Compound & Symmetry & Functional & Interband ε2 (1.25 eV) \\
\hline
Y4Ru3Ir & Pmmm & ML-r²SCAN & 8.8 \\
intermetallic ScFe$_2$Sn & P$\bar{3}$1m & ML-r²SCAN & 25.8 \\
intermetallic LuMn$_2$ & Fd$\bar{3}$m & ML-r²SCAN & 30.3 \\
iron rhodium zinc nitride (Fe$_2$RhZnN) & P4$_2$/mmc & ML-r²SCAN & 25.5 \\